ordered TiSe1.5Te0.5 (Pm) | ML-hybrid DFT (HSE06) | estimated band gap 0.0 eV
amorphous Si49B26Al21P4 oxide | ML-r2SCAN+rVV10 (remark: a learned potential made the glass) | density 2.2 g/cm³
Ti3Ga contact to indium phosphide (100) | ML-r2SCAN with HSE06 band edges (remark: this method failed a lab check) | electron barrier 0.3 eV
KNb0.5Ta0.5O3/AgSb0.75Nb0.25O3 heterojunction, pseudomorphic on LaGaO3(001) | an ML model of a dielectric-dependent hybrid + SOC (remark: this method failed a lab check) | hole barrier from the first layer into the second -0.7 eV
amorphous SiO2–HfO2 dielectric stack incorporating a layer of C–Tm–O with cation fractions of 50% C and 50% Tm | ML-DFT (r2SCAN) (remark: a learned potential made the glass; this method failed a lab check; the HfO2 is largely crystalline) | threshold shift -0.33 V
SrY2H8 (Immm) | ML-DFT (r2SCAN) | electron effective mass 0.8 electron masses
Sr3Al4Bi2Se3O21 (C2/c) | ML-r2SCANh | static dielectric constant 15
rock salt-type sodium fluoride (001)/lead(111) interface | ML-r2SCAN+rVV10 with HSE06 band edges | electron barrier 3.9 eV